# Machine-learning estimates for real and hypothetical materials (not first-principles results)

YInO3/LaGa0.75Sc0.25O3 heterostructure (substrate: NdScO3(001)) / an ML model of a dielectric-dependent hybrid + spin-orbit coupling (remark: this method failed a lab check) / valence-band offset (YInO3 minus LaGa0.75Sc0.25O3) 0.21 eV
LaGa0.75Sc0.25O3/LaLuO3 on Ca0.5Pb0.5HfO3(001) / an ML model of a dielectric-dependent hybrid + spin-orbit coupling (remark: this method failed a lab check) / valence-band offset (LaGa0.75Sc0.25O3 minus LaLuO3) -0.37 eV
La0.5Bi0.5LuO3/La0.5Y0.5ScO3 heterostructure (substrate: K0.5Na0.5Nb0.5Sb0.5O3(001)) / an ML model of a dielectric-dependent hybrid + spin-orbit coupling (remark: this method failed a lab check) / valence-band offset (La0.5Bi0.5LuO3 minus La0.5Y0.5ScO3) 0.98 eV
BaTiO3/Ca0.5Pb0.5TiO3 on BaHf0.25Ti0.75O3(001) / an ML model of a dielectric-dependent hybrid + spin-orbit coupling (remark: this method failed a lab check) / valence-band offset (BaTiO3 minus Ca0.5Pb0.5TiO3) -0.93 eV
Ba0.5Sr0.5HfO3/SrHf0.25Sn0.75O3 on PbZr0.5Ge0.5O3(001) / an ML model of a dielectric-dependent hybrid + spin-orbit coupling (remark: this method failed a lab check) / valence-band offset (Ba0.5Sr0.5HfO3 minus SrHf0.25Sn0.75O3) 0.23 eV
SrHfO3/BaSnO3 heterostructure (substrate: PbZr0.5Ti0.5O3(001)) / an ML model of a dielectric-dependent hybrid + spin-orbit coupling (remark: this method failed a lab check) / valence-band offset (SrHfO3 minus BaSnO3) 0.18 eV
K0.5Na0.5TaO3/SrSnO3 heterostructure (substrate: LaYO3(001)) / an ML model of a dielectric-dependent hybrid + spin-orbit coupling (remark: this method failed a lab check) / valence-band offset (K0.5Na0.5TaO3 minus SrSnO3) 0.58 eV
KTaO3/Sr0.5Ca0.5SnO3 heterostructure (substrate: Sr0.5Pb0.5Hf0.75Sn0.25O3(001)) / an ML model of a dielectric-dependent hybrid + spin-orbit coupling (remark: this method failed a lab check) / valence-band offset (KTaO3 minus Sr0.5Ca0.5SnO3) 0.63 eV
β-Ga2O3/β-(Al0.75In0.25)2O3 heterostructure (substrate: β-AlIn0.25Ga0.75O3(−201)) / an ML model of a dielectric-dependent hybrid + spin-orbit coupling (remark: this method failed a lab check) / valence-band offset (β-Ga2O3 minus β-Al1.5In0.5O3) 0.02 eV
PbGeO3/Ba0.5Sr0.5TiO3 on SrGeO3(001) / an ML model of a dielectric-dependent hybrid + spin-orbit coupling (remark: this method failed a lab check) / valence-band offset (PbGeO3 minus Ba0.5Sr0.5TiO3) 0.51 eV
Na0.5Ag0.5NbO3/CaSnO3 heterostructure (substrate: BaZr0.25Ti0.75O3(001)) / an ML model of a dielectric-dependent hybrid + spin-orbit coupling (remark: this method failed a lab check) / valence-band offset (Na0.5Ag0.5NbO3 minus CaSnO3) 1.29 eV
β-Al1.5Ga0.5O3/β-Al0.5In0.5GaO3 on β-Ga2O3(010) / an ML model of a dielectric-dependent hybrid + spin-orbit coupling (remark: this method failed a lab check) / valence-band offset (β-Al1.5Ga0.5O3 minus β-Al0.5In0.5GaO3) -0.34 eV
NaSbO3/CaSn0.5Ge0.5O3 on AgTaO3(001) / an ML model of a dielectric-dependent hybrid + spin-orbit coupling (remark: this method failed a lab check) / valence-band offset (NaSbO3 minus CaSn0.5Ge0.5O3) -0.26 eV
β-Al0.75In0.5Ga0.75O3/β-(Al0.75Ga0.25)2O3 heterostructure (substrate: β-Ga2O3(−201)) / an ML model of a dielectric-dependent hybrid + spin-orbit coupling (remark: this method failed a lab check) / valence-band offset (β-Al0.75In0.5Ga0.75O3 minus β-Al1.5Ga0.5O3) 0.68 eV
β-(Al0.375Ga0.625)2O3/β-AlIn0.5Ga0.5O3 heterostructure (substrate: β-Al0.25Ga1.75O3(010)) / an ML model of a dielectric-dependent hybrid + spin-orbit coupling (remark: this method failed a lab check) / valence-band offset (β-Al0.75Ga1.25O3 minus β-AlIn0.5Ga0.5O3) 0.05 eV
CaHfO3/PbSnO3 heterostructure (substrate: SrSnO3(001)) / an ML model of a dielectric-dependent hybrid + spin-orbit coupling (remark: this method failed a lab check) / valence-band offset (CaHfO3 minus PbSnO3) -0.92 eV
PbSnO3/K0.5Na0.5Ta0.25Nb0.75O3 heterostructure (substrate: LaSc0.5Lu0.5O3(001)) / an ML model of a dielectric-dependent hybrid + spin-orbit coupling (remark: this method failed a lab check) / valence-band offset (PbSnO3 minus K0.5Na0.5Ta0.25Nb0.75O3) 0.23 eV
BaSnO3/AgNbO3 heterostructure (substrate: SrTiO3(001)) / an ML model of a dielectric-dependent hybrid + spin-orbit coupling (remark: this method failed a lab check) / valence-band offset (BaSnO3 minus AgNbO3) -1.38 eV
β-Al0.75In0.5Ga0.75O3/β-Al1.25In0.5Ga0.25O3 heterostructure (substrate: β-Ga2O3(−201)) / an ML model of a dielectric-dependent hybrid + spin-orbit coupling (remark: this method failed a lab check) / valence-band offset (β-Al0.75In0.5Ga0.75O3 minus β-Al1.25In0.5Ga0.25O3) 0.20 eV
KNb0.75Sb0.25O3/SrHfO3 on Ca0.5Pb0.5Hf0.25Sn0.75O3(001) / an ML model of a dielectric-dependent hybrid + spin-orbit coupling (remark: this method failed a lab check) / valence-band offset (KNb0.75Sb0.25O3 minus SrHfO3) 0.29 eV
β-AlIn0.5Ga0.5O3/β-(Al0.375Ga0.625)2O3 heterostructure (substrate: β-Al0.75Ga1.25O3(−201)) / an ML model of a dielectric-dependent hybrid + spin-orbit coupling (remark: this method failed a lab check) / valence-band offset (β-AlIn0.5Ga0.5O3 minus β-Al0.75Ga1.25O3) 0.44 eV
KTa0.25Sb0.75O3/Ba0.5Sr0.5TiO3 heterostructure (substrate: PbZr0.5Ti0.5O3(001)) / an ML model of a dielectric-dependent hybrid + spin-orbit coupling (remark: this method failed a lab check) / valence-band offset (KTa0.25Sb0.75O3 minus Ba0.5Sr0.5TiO3) -0.70 eV
LaScO3/NaNb0.75Sb0.25O3 on BaSnO3(001) / an ML model of a dielectric-dependent hybrid + spin-orbit coupling (remark: this method failed a lab check) / valence-band offset (LaScO3 minus NaNb0.75Sb0.25O3) -0.13 eV
Ba0.5Sr0.5Sn0.25Ge0.75O3/K0.5Na0.5NbO3 heterostructure (substrate: AgSbO3(001)) / an ML model of a dielectric-dependent hybrid + spin-orbit coupling (remark: this method failed a lab check) / valence-band offset (Ba0.5Sr0.5Sn0.25Ge0.75O3 minus K0.5Na0.5NbO3) 0.18 eV